{"formula": "monoclinic H17I17Li26", "sg": "C2", "xc": "ML-r2SCAN", "electronic permittivity": 3.08}